- non-crystalline Bi2O3–TiO2–P2O5–La2O3 (34.4 mol% Bi2O3, 47.3 mol% TiO2, 9.2 mol% P2O5, 9.2 mol% La2O3): ML-r2SCAN+rVV10 (remark: a learned potential made the glass) mean coordination of the cations 5.5
- amorphous Zr87Al13 oxide: ML-r2SCAN+rVV10 (remark: a learned potential made the glass) mean coordination of the cations 6.3
- amorphous Ta49Si44Al7 oxide: ML-r2SCAN+rVV10 (remark: a learned potential made the glass) mean coordination of the cations 4.7
- non-crystalline ZnO-SnO2-In2O3 (42 mol% SnO2 and 13.6 mol% In2O3, balance ZnO): ML-r2SCAN+rVV10 (remark: a learned potential made the glass) mean coordination of the cations 5.2
- non-crystalline SiO2–K2O–B2O3–Al2O3 (80.2 mol% SiO2, 9 mol% K2O, 5.4 mol% B2O3, 5.4 mol% Al2O3): ML-r2SCAN+rVV10 (remark: a learned potential made the glass) mean coordination of the cations 4.4
- amorphous Si57Al28B15 oxide: ML-r2SCAN+rVV10 (remark: a learned potential made the glass) mean coordination of the cations 3.9
- amorphous Hf90Al7Si3 oxynitride with 47% N: ML-r2SCAN+rVV10 (remark: a learned potential made the glass) mean coordination of the cations 5.8
- non-crystalline Al0.88B0.12O1.02N0.32: ML-r2SCAN+rVV10 (remark: a learned potential made the glass) mean coordination of the cations 4.2
- non-crystalline Al2O3–Ta2O5–HfO2 (50.4 mol% Al2O3, 17.6 mol% Ta2O5, 31.9 mol% HfO2): ML-r2SCAN+rVV10 (remark: a learned potential made the glass) mean coordination of the cations 5.2
- amorphous Sn50In36Si14 oxide: ML-r2SCAN+rVV10 (remark: a learned potential made the glass) mean coordination of the cations 5.5
- non-crystalline TiO2–La2O3 (72.6 mol% TiO2, 27.4 mol% La2O3): ML-r2SCAN+rVV10 (remark: a learned potential made the glass) mean coordination of the cations 6.4
- non-crystalline SiO2–Al2O3–P2O5 (83.7 mol% SiO2, 10.5 mol% Al2O3, 5.8 mol% P2O5): ML-r2SCAN+rVV10 (remark: a learned potential made the glass) mean coordination of the cations 4.0